## triclinic K₂Ti₃ZnH₄Se₆ (P1)
ML-r2SCAN shifted to the HSE06 gap results
direct absorption at 589 nm: 8.6 per μm

## monoclinic SrCdCl₄ (C2/m)
ML-r2SCAN shifted to the HSE06 gap+SOC results
direct absorption at 589 nm: 0.0 per μm

## monoclinic Be₃(TeO₃)₂F₂ (C2/m)
ML-r2SCAN+rVV10 shifted to the HSE06 gap results
direct absorption at 589 nm: 0.0 per μm

## monoclinic Zr₅Nb₂O₁₂ (C2/m)
ML-r2SCAN+U shifted to the HSE06 gap results
direct absorption at 589 nm: 7.7 per μm

## Sn3As4 (P-43m)
ML-r2SCAN+rVV10 shifted to the HSE06 gap results
direct absorption at 589 nm: 27.6 per μm

## orthorhombic ordered CsI₀.₂Br₀.₈ (Immm)
ML-r2SCAN+rVV10 shifted to the HSE06 gap results
direct absorption at 589 nm: 0.0 per μm

## orthorhombic Ni₄TiGeO₈ (Immm)
ML-r2SCAN+U shifted to the HSE06 gap results
direct absorption at 589 nm: 0.0 per μm

## rhombohedral Na₂MoCl₆ (R3̄)
ML-r2SCAN+U+rVV10 shifted to the HSE06 gap results
direct absorption at 589 nm: 1.6 per μm

## rhombohedral Cs₂ReBr₂Cl₄ (R3)
ML-r2SCAN+rVV10 shifted to the HSE06 gap results
direct absorption at 589 nm: 0.0 per μm

## monoclinic KYTe₂S₂ (P2₁)
ML-r2SCAN+rVV10 shifted to the HSE06 gap results
direct absorption at 589 nm: 10.5 per μm

## trigonal SrCaZnF₆ (P3̄1c)
ML-r2SCAN shifted to the HSE06 gap results
direct absorption at 589 nm: 0.0 per μm

## C13H10BrN3O (P-1)
ML-r2SCAN+rVV10 shifted to the HSE06 gap results
direct absorption at 589 nm: 0.0 per μm

## trigonal La₄U₄PbS₁₀O₅ (P3m1)
ML-r2SCAN shifted to the HSE06 gap results
direct absorption at 589 nm: 4.9 per μm

## monoclinic Zn₃(WO₃)₂Br₂ (C2/m)
ML-r2SCAN+rVV10 shifted to the HSE06 gap results
direct absorption at 589 nm: 0.3 per μm

## monoclinic C₇H₇AgO₃Cr (P2₁/c)
ML-r2SCAN+rVV10 shifted to the HSE06 gap results
direct absorption at 589 nm: 0.0 per μm

## tetragonal BaRbPoF (I4̄m2)
ML-r2SCAN+rVV10 shifted to the HSE06 gap results
direct absorption at 589 nm: 0.0 per μm